Machine-learning estimates, not calculations

Task: estimate the ML-r2SCAN+rVV10 result for Ta(100) grown on PdS(001) (remark: this method failed a lab check: work of separation).
Answer: interfacial work of separation 4.34 J/m²

Task: estimate the ML-r2SCAN+rVV10 result for Cmcm TiSi2(010) on Pnma SrGd2O4(001) (remark: this method failed a lab check: work of separation).
Answer: interfacial work of separation 2.22 J/m²

Q: What does ML-r2SCAN+rVV10 give for Bi(0001) grown on AgScSe2(0001) (remark: this method failed a lab check: work of separation)?
A: The interfacial work of separation is 0.73 J/m².

Task: estimate the ML-r2SCAN+rVV10 result for Co2FeAl(100) grown on IrO2(110).
Answer: interfacial work of separation 3.47 J/m²

Q: What does ML-r2SCAN+rVV10 give for SrSn2As2(0001) grown on A15 W(100)?
A: The interfacial work of separation is 2.43 J/m².

Task: estimate the ML-r2SCAN+rVV10 result for CaTi2O4(001) grown on YSe(100).
Answer: interfacial work of separation 1 J/m²

Task: estimate the ML-r2SCAN+rVV10 result for AgCl(110) grown on Bi2GeO5(100).
Answer: interfacial work of separation 0.86 J/m²

Q: What does ML-r2SCAN+rVV10 give for Ti8C5(01-12) grown on TmOI(001) (remark: this method failed a lab check: work of separation)?
A: The interfacial work of separation is 0.58 J/m².